Rough figures, taken from calculations and perturbed at random

Calculations on Be(i)^+2 in ZnTe (zinc-blende) with approximate r2SCAN yield a hopping barrier for long-range diffusion (in all three dimensions) of 0.48 eV.
Calculations on the Ga interstitial, q = +1 in zinc-blende ZnS with approximate r2SCAN yield an activation energy for migration (in all three dimensions) of 0.2 eV.
With approximate r2SCAN, we obtain for Mg on interstitial sites with charge +2 in cuprite Cu2O (remark: The lowest form's or the saddle's largest moves, in the smaller cell and then in HSE06, add up to over 0.8 Å, so HSE06's value is less sure) a long-range migration barrier (in all three dimensions) of 0.51 eV.
Calculations on interstitial He atoms with charge 0 in BN (F-43m) (zinc-blende) with approximate r2SCAN yield a diffusion barrier (in all three dimensions) of 1.94 eV.
With approximate r2SCAN, we obtain for interstitial Ru, q = 0 in C (Fd-3m) (diamond-cubic, unpaired electrons: 2) (remark: If the spin changes on the way, to 0 unpaired electrons, the barrier in r2SCAN could be as low as 4.01 eV; If the spin changes on the way, to 0 unpaired electrons, the barrier in HSE06 could be as low as 3.85 eV) a migration barrier (in all three dimensions) of 4.01 eV.
With approximate HSE06, we obtain for Ta atom at an interstitial site with charge +2 in Y3Al5O12 (garnet, unpaired electrons: 1) (remark: By the program's test, r2SCAN's top is a crossing of two electronic states, and not a smooth saddle) a rate-limiting migration barrier (in all three dimensions) of 1.87 eV.
With approximate HSE06, we obtain for Ge-site Ta with an adjacent Ge vacancy with charge -3 in GeO2 (rutile) a hopping barrier for long-range diffusion (along [0 0 1]) of 4.11 eV.
With approximate r2SCAN, we obtain for Sn_Al with a neighbouring V_Al [-2] in AlN (P63mc) (wurtzite) a hopping barrier for long-range diffusion (within the (0 0 1) plane) of 2.57 eV.
Calculations on He interstitial in TaC (rock-salt) with approximate r2SCAN yield a long-range migration barrier (in all three dimensions) of 0.36 eV.
With approximate r2SCAN, we obtain for the +1 state of N in interstitial configuration in zinc-blende BAs a migration energy (in all three dimensions) of 1.42 eV.
Calculations on Ga atom at an interstitial site in charge state +1 in ZrSiO4 (zircon-type) with approximate HSE06 yield a rate-limiting migration barrier (along [0 0 1]) of 0.35 eV.
Calculations on In_Hf with a neighbouring V_Hf [-5] in HfO2 (Pca21) (polar orthorhombic) with approximate HSE06 (remark: The guest and the vacancy have formal charges of one sign, so they may repel, and be kept together only by the definition; The r2SCAN search in 96 sites also met a path whose top is at only about 2.2 eV) yield a migration barrier (within the (0 1 0) plane) of 2.77 eV.
Calculations on In atom at an interstitial site, q = +1 in AlAs (zinc-blende) with approximate r2SCAN yield an energy barrier for diffusion (excluding formation) (in all three dimensions) of 0.13 eV.
With approximate HSE06, we obtain for the B interstitial carrying total charge +3 in rhombohedral YOF (remark: In r2SCAN a form with the displaced host atom further from the guest, or the host further rearranged, lies up to 0.2 eV below the lowest compact form; In r2SCAN the search met a form with two or more host atoms on other elements' sites, 1.2 eV under the path's top) a migration enthalpy (within the (0 0 1) plane) of 1.37 eV.
Calculations on the +2 state of Hf in interstitial configuration in LaAlO3 (R-3c) (rhombohedral, unpaired electrons: 2) with approximate r2SCAN (remark: In HSE06 the form with 0 unpaired electrons is 0.05 eV lower, and its own barrier is 2.66 eV) yield an activation energy for migration (in all three dimensions) of 2.78 eV.
With approximate HSE06, we obtain for the +3 state of In_int in CdTe (zinc-blende) (remark: In r2SCAN a form with the displaced host atom further from the guest, or the host further rearranged, lies up to 0.6 eV below the lowest compact form) a migration enthalpy (in all three dimensions) of 1.35 eV.
Calculations on Al on Zr moving with a neighbouring V_Zr in rock-salt ZrN with approximate r2SCAN (remark: The lowest form has the vacancy as far from the guest as the definition allows, so they may repel, and be kept together only by the definition) yield a kinetic barrier to long-range diffusion (in all three dimensions) of 4.43 eV.
Calculations on Ta(i) [+2] in SnO (P4/nmm) (tetragonal, unpaired electrons: 1) with approximate r2SCAN (remark: r2SCAN's barrier changed by +0.33 eV from the smaller supercell to the larger, so it may not be converged in the cell's size; In r2SCAN a form with the displaced host atom further from the guest, or the host further rearranged, lies up to 0.5 eV below the lowest compact form) yield a rate-limiting migration barrier (within the (0 0 1) plane) of 2.19 eV.
With approximate HSE06, we obtain for diffusing In interstitials carrying total charge +3 in Hf0.5Zr0.5O2 in hafnia's polar orthorhombic form, with Hf and Zr in alternate (001) planes (remark: r2SCAN's barrier changed by +0.40 eV from the smaller supercell to the larger, so it may not be converged in the cell's size) a migration barrier (along [1 0 0]) of 2.48 eV.
Calculations on migration of interstitial Ag in TiO2 (I41/amd) (anatase, charge +2, unpaired electrons: 1) with approximate r2SCAN yield a rate-limiting migration barrier (in all three dimensions) of 0.63 eV.
With approximate HSE06, we obtain for migration of interstitial H in ZrO2 (P21/c) (monoclinic, charge +1) a rate-limiting migration barrier (within the (1 0 0) plane) of 0.52 eV.